Q: What does ML-DFT-r2SCAN give for BaPd₂As₂ (I4/mmm)?
A: The daylight transmittance of a 10 nm film is 40.4 %.